Estimates from a network trained on simulations for real and hypothetical materials (not first-principles results).

formula & space group & functional & zero-point vibrational energy (ZPVE) [meV per atom] \\
\hline
Zr2V3CuO8 (zirconium vanadium copper oxide) & P-31c & ML-r2SCAN+U & 62.5 \\
CsSbS6 & Pmn2_1 & ML-r2SCAN+rVV10 & 35.9 \\